{"formula": "Zr2Ge", "sg": "C2/m, no. 12", "xc": "ML-r2SCAN+rVV10", "ε″ (interband, 0.5 eV)": 47}
{"formula": "PtInSn", "sg": "I4/mcm, no. 140", "xc": "ML-r²SCAN", "ε″ (interband, 0.5 eV)": 51}
{"formula": "La3Hf3Mg3Cu5Ir3", "sg": "C2/m, no. 12", "xc": "ML-r²SCAN", "ε″ (interband, 0.5 eV)": 83}
{"formula": "V2AlPt", "sg": "P4/mmm, no. 123", "xc": "ML-r²SCAN", "ε″ (interband, 0.5 eV)": 48}
{"formula": "CaGdAl3Co", "sg": "P2, no. 3", "xc": "ML-r²SCAN", "ε″ (interband, 0.5 eV)": 48}
{"formula": "Hf7Sc3Pd6Rh12", "sg": "P4/mmm", "xc": "ML-r²SCAN", "ε″ (interband, 0.5 eV)": 45}
{"formula": "Ca3HfNb3N8", "sg": "R-3m, no. 166", "xc": "ML-r²SCAN", "ε″ (interband, 0.5 eV)": 5}
{"formula": "Au5ZrZn4", "sg": "P4/mmm, no. 123", "xc": "ML-r²SCAN", "ε″ (interband, 0.5 eV)": 103}